Surrogate-model predictions

| Crystal | Theory | Remark | Separation work [J/m^2] |
|---|---|---|---|
| Fd-3m MgCu2(100) on P42/mnm ZnF2(100) | estimated r²SCAN+rVV10 | this method failed a lab check: work of separation | 1.98 |
| cubic Mo3Al2C(110) deposited on cubic LaH2(110) | estimated r²SCAN+rVV10 | - | 2.11 |
| cubic ZrB12(111) deposited on hexagonal BeO(0001)A | estimated r²SCAN+rVV10 | this method failed a lab check: work of separation | 3.16 |
| orthorhombic CaTiO3(010) deposited on rhombohedral RbLaO2(10-14) | estimated r²SCAN+rVV10 | - | 2.3 |